Estimates from a network trained on simulations for known or invented materials (not simulated directly)

ML-r2SCAN+U+rVV10 run on LaCr2SnP2O11 [P21/m] finished: bulk modulus B = 121 GPa
ML-r2SCAN meta-GGA run on MnGa8Cu56Pd14 [C2/m] finished: formation energy from the elements = -0.13 eV atom⁻¹
ML-r2SCAN meta-GGA run on InZn/amorphous HfSiO4 stack, with 4.5 interfacial O atoms per nm² (remark: a learned potential made the glass; this method failed a lab check) finished: WF_eff = 4.77 eV
ML-r2SCAN+rVV10 run on Os(0001)/LaOCl(001) (matlockite type) stack (remark: this method failed a lab check) finished: interfacial cleavage energy = 0.56 J/m^2
ML-r2SCAN meta-GGA run on melt-quenched amorphous Si0.7Ta0.19Al0.11O1.129N0.608 (remark: a learned potential made the glass) finished: form. energy = -2.17 eV atom⁻¹
ML-r2SCAN+rVV10 with HSE06 band edges run on PtSe2 monolayer supported on Ru(11-20) (remark: this method failed a lab check) finished: ΦBn = 1.53 eV
ML-r2SCAN meta-GGA run on P in the Pt matrix (T = 500 K) finished: Gibbs free energy of grain boundary segregation = -1.46 eV
ML-r2SCAN+rVV10 run on K4ThUHg2Se8 [P-42m] finished: average electron effective mass = 3.6 m0
ML-r2SCAN meta-GGA run on NiN2 [Pnnm] finished: formation energy from the elements = 0.22 eV atom⁻¹
ML-r2SCAN meta-GGA run on UNi6Ge4 [P-6m2], Ge–Ni antisite pair, charge: 0 finished: antisite pair formation energy (nearby sites) = 1.71 eV
ML-r2SCAN+rVV10 run on melt-quenched amorphous 65HfO2-24ZrO2-11SiO2 (mol%) (remark: a learned potential made the glass) finished: density ρ = 7.77 g/cm^3
ML-r2SCAN meta-GGA run on AcPt2Sn2(0 1 0) surface [Pnma] finished: surface formation energy = 0.98 J/m^2
ML-r2SCAN+rVV10 run on melt-quenched amorphous H35Zr16N43C6 (density 1.964 g/cm³) (remark: a learned potential made the glass) finished: E-modulus = 92 GPa
ML-r2SCAN+rVV10 run on Zn2BeS3(0 1 0) surface [Cc] finished: surface formation energy = 0.72 J/m^2
ML-r2SCAN meta-GGA run on Ta2FePtGe2 [I-42d] (remark: without LO-TO splitting) finished: top zone-centre optical mode = 298 cm^-1
an ML model of a dielectric-dependent hybrid with spin–orbit coupling run on K0.5Ag0.5NbO3–K0.5Na0.5TaO3 heterointerface (substrate: LaAl0.75Sc0.25O3(001)) (remark: this method failed a lab check) finished: conduction band step from K0.5Ag0.5NbO3 to K0.5Na0.5TaO3 = 0.76 eV
ML-r2SCAN+rVV10 with HSE06 band edges run on CdSe [P63mc], Ni on Cd's site (remark: further charges may be stable) finished: charge-state transition level (+/0) referenced to the VBM = 0.21 eV
ML-r2SCAN+rVV10 run on RbKThCl6 [P-31c] finished: hole mass = 18.4 m0
ML-HSE06 hybrid DFT run on amorphous Si57La34Ta9 oxide (remark: a learned potential made the glass) finished: predicted Eg (with band tails) = 5.61 eV
ML-HSE06 hybrid DFT run on BeBPS [Pmm2] finished: formation energy from the elements = -0.62 eV atom⁻¹
ML-r2SCAN+rVV10 with HSE06 band edges run on monoclinic HgCdO2(010) covered by tetragonal FePt(001) (remark: this method failed a lab check) finished: ΦBn = 0.03 eV
ML-r2SCAN meta-GGA run on BaNiO2 [Pnma] finished: average electron effective mass = 3.8 m0
ML-r2SCAN meta-GGA run on LaSc4Mg5 [P4/mmm] finished: formation energy from the elements = -0.04 eV atom⁻¹
ML-r2SCAN with HSE06's shift run on melt-quenched amorphous 59.1SnO2-33.3ZnO-7.5In2O3 (mol%) (remark: a learned potential made the glass; this method failed a lab check) finished: predicted Tauc gap energy ET = 2.14 eV
ML-HSE06 with spin–orbit coupling run on InP0.6875Sb0.3125/In0.75Ga0.25Sb on InP0.875Sb0.125(001) (remark: this method failed a lab check) finished: valence band step from In0.75Ga0.25Sb to InP0.6875Sb0.3125 = -0.76 eV
ML-r2SCAN+rVV10 with HSE06 band edges run on Pm-3m SmRh(110) on Pmn21 Ag3PS4(110) (remark: this method failed a lab check; 4f levels left out) finished: ΦBn = 0.74 eV
ML-r2SCAN, quasi-harmonic to first order run on Co2IrGa [F-43m] finished: average linear CTE at 300 K (r2SCAN) = 10.3 ppm/K
ML-r2SCAN meta-GGA run on amorphous SiO2/HfO2 with an oxide layer of 75% Nb and 25% Ta (remark: a learned potential made the glass; this method failed a lab check; the HfO2 is largely crystalline) finished: gate threshold voltage shift = -0.232 V
ML-BEEF-vdW, on RPBE's structures run on YMn4B(30-32) surface [P6/mmm] finished: BEEF-vdW-computed energy of adsorption for CH3 = 0.00 eV
ML-r2SCAN meta-GGA run on LuNb3C3 [I4/mmm] finished: bulk modulus B = 211 GPa
ML-r2SCAN+rVV10 with HSE06 band edges run on rhombohedral Sb2Te3(0001) covered by cubic HfRu(110), coincidence cell 2 (remark: this method failed a lab check) finished: ΦBn = -0.21 eV
ML-r2SCAN meta-GGA run on Nb2In3Ge3Mo2Pt2 [Pmc2_1] finished: resistivity ρ at 300 K = 73 uOhm cm